Estimates only: a machine-learned model predicted what each named method would give, and no value below is a calculation or measurement. Some random noise has been added.

When a C interstitial defect complexed with a Sn-on-Si substitution (C(i)–Sn(Si)) in zinc-blende Si0.5Ge0.5 (an ordered alloy) is treated with estimated HSE, the E_b for neutral pair from neutral constituents (> 0 is attractive) is 0.3 eV.
Note that the estimated HSE binding energy E_b (neutral defects, positive = bound) for the complex formed by the Ru interstitial and Be substituting for Ge in zinc-blende SiGe (F-43m, ordered arrangement of the alloy atoms) is 2.01 eV.
The estimated HSE prediction for the total binding energy (fully separated minus clustered, neutral charge states throughout) of the vacancy-centred Te2GeV cluster in diamond cubic elemental silicon (Fd-3m) is 6.29 eV.
This section concerns Sn on Si's site next to interstitial Au in 3C-SiC (F-43m), whose binding energy (positive if they attract) (between neutral defects) in estimated HSE is about 0.4 eV.
The estimated r2SCAN+rVV10 number for the relaxed separation work (lower of the values for leaving the impurity on the film or on the substrate) of TiN (001) on AlF3 (01-12) (rhombohedral trifluoride type) with hydrogen at a coverage of 0.50 ML trapped beneath the film (remark: this method failed a lab check: a work of adhesion's change between two substrates) is 0.8 J m⁻².
